# Learned estimates of DFT results for real and hypothetical materials (not simulated directly)

According to ML-r2SCAN and r2SCAN+rVV10, ordered CuIn₀.₅Al₀.₅Te₂ (I-42m, no. 121) has an ε(0) of 12.